{"formula": "Zr12ScCrSn2Ge2", "sg": "P-62m, #189", "xc": "ML-r2SCAN", "lowest plasmon energy [eV]": 17}